Output of a DFT surrogate for materials that may not exist (not first-principles results).

[ML-r2SCAN+rVV10 with HSE06 band edges] monolayer SnSe2 on PdTe2 (remark: this method failed a lab check): electron barrier height = 0.17 eV
[ML-HSE06 + SOC] MgS0.3125Se0.6875/InAs0.8125P0.1875 on InP(001) (remark: this method failed a lab check): ΔEv (MgS0.3125Se0.6875 relative to InAs0.8125P0.1875) = -1.91 eV
[ML-r2SCAN+rVV10] chalcopyrite BeSiP2: Tr(κL)/3 of the isotopically pure material at 300 K (BTE, r2SCAN functional) = 137 W/mK
[an ML model of a learned potential] a-S-Ga-Ge (19 at.% Ga and 6 at.% Ge, balance S): mass per unit volume = 2.59 g/cm^3
[ML-HSE06] Sr16AcBi7Gd7PaO48 (P1): estimated band-gap energy = 3.00 eV
[ML-r2SCAN+rVV10 with HSE06 band edges] P63/mmc Co(10-11) on P42/mnm TiO2(101) (remark: this method failed a lab check): electron barrier height = 0.64 eV
[ML-r2SCAN+rVV10] PtNb2Te6 (C2/m, monoclinic): shear modulus G = 18.2 GPa
[ML-HSE06] cadmium orthovanadate (Cd3V2O8) (Cmce, orthorhombic), (110) face, from the bulk band edges: ionization potential = 8.26 eV
[ML-r2SCAN] strontium scandate (SrSc2O4) (Pnma, orthorhombic): ε(0) = 18.1
[ML-r2SCAN] InZr3 (Pm-3n, cubic), (111) face: workfunction = 3.58 eV
[ML-r2SCAN+rVV10] BiTa4SI9O6 (P-4, tetragonal): formation energy per atom = -1.54 eV per atom
[ML-HSE06] a-Te-Ga (11 at.% Ga, balance Te) (remark: a learned potential made the glass): estimated electronic gap not counting tail states = 1.15 eV
[ML-r2SCAN] SnSb3(PO4)4 (Pm): shear modulus G = 24.7 GPa
[an ML model of a dielectric-dependent hybrid + SOC] NaSbO3/Ba0.5Ca0.5ZrO3 on Ba0.5Pb0.5HfO3(001) (remark: this method failed a lab check): ΔEv (NaSbO3 relative to Ba0.5Ca0.5ZrO3) = 0.10 eV
[ML-r2SCAN with HSE06's shift] a-SiAlON (30.5 at.% Si, 4.2 at.% Al, 61.4 at.% O and 3.9 at.% N) (remark: a learned potential made the glass; this method failed a lab check): estimated Tauc band gap = 6.76 eV
[ML-RPBE] Ga3Zn4 (Immm, orthorhombic), (100) face: DFT (RPBE) adsorption energy for H* = 0.48 eV
[ML-r2SCAN] CuPSe (P21/c): shear modulus G = 30.8 GPa
[ML-r2SCAN] CoMgGe (P4/nmm, tetragonal), (001) face: workfunction = 3.24 eV
[ML-r2SCAN+rVV10] Sr4AsCl5 (Immm, orthorhombic): electron effective mass m* = 0.53 m_e
[ML-r2SCAN+rVV10] SnZr5Sb3 (P63/mcm, hexagonal), (11-22) face: workfunction = 3.95 eV
[ML-r2SCAN] Sr2TiO4 (Pbam) (remark: without LO-TO splitting): highest phonon wavenumber at q = 0 (without LO–TO splitting) = 637 cm^-1
[ML-r2SCAN+rVV10] BiCa3I3 (Pmmm, orthorhombic): estimated band-gap energy = 1.40 eV
[ML-r2SCAN] GaSc2CaO (P4/mmm, tetragonal), Sc_Ca + Ca_Sc antisite pair, charge: 0: energy cost of swapping two nearby atoms = 0.55 eV
[ML-r2SCAN] Ba6Mg6Ga3Si2O19 (R3m): shear modulus G = 58 GPa